crystal	symmetry	system	method	result
(110)-oriented CaFe2In3 surface	Cmcm	-	ML-RPBE	adsorption energy of O by RPBE -1.0 eV
(110)-oriented La4Cu2N surface	C2/m	-	ML-r²SCAN	adsorption energy of H by r2SCAN -0.9 eV
(103)-oriented SrNi2As2 surface	I4/mmm	-	ML-r²SCAN	adsorption energy of N by r2SCAN 0.7 eV
(110)-oriented SrLuAlO4 surface	I4mm	-	ML-RPBE	adsorption energy of CO by RPBE -0.6 eV
(010)-oriented YCu3Mg2 surface	Cmmm	-	an ML model of the study of adsorption in HSE06 (starting from r²SCAN's structures)	adsorption energy of H by HSE06 -0.7 eV
(201)-oriented Sr2CaAuN surface	P4/mmm	-	an ML model of the study of adsorption in HSE06+D4 (starting from r²SCAN+rVV10's structures)	adsorption energy of CO by HSE06+D4 -1.6 eV
(010)-oriented Cu7BeGe surface	Cm	-	ML-BEEF-vdW, on RPBE's structures	adsorption energy of N by BEEF-vdW 0.3 eV
BaNiMn	P213	(110) surface	ML-r²SCAN	adsorption energy of H2O by r2SCAN -0.7 eV
(10-10)-oriented Cr3AlC2 surface	P63/mmc	-	ML-RPBE	adsorption energy of O by RPBE -1.3 eV
(114)-oriented ZrNi6Zn6 surface	Immm	-	an ML model of the study of adsorption in HSE06 (starting from r²SCAN's structures)	adsorption energy of S by HSE06 -2.3 eV
PdPbGe	P213	(110) surface	ML-RPBE	adsorption energy of H by RPBE 0.1 eV
(100)-oriented Ag6ZnGa5 surface	C2/m	-	ML-RPBE	adsorption energy of H by RPBE 0.4 eV
Y8B3C3	I-42m	(102) surface	ML-RPBE	adsorption energy of N by RPBE -2.3 eV
(100)-oriented CuTa2Te4 surface	Fd-3m	-	ML-RPBE	adsorption energy of OH by RPBE -0.4 eV
(131)-oriented Mn7Al3 surface	C2/m	-	ML-r²SCAN	adsorption energy of S by r2SCAN -2.4 eV
FeRuO4	P21212	(120) surface	an ML model of the study of adsorption in HSE06+D4 (starting from r²SCAN's structures)	adsorption energy of N by HSE06+D4 1.4 eV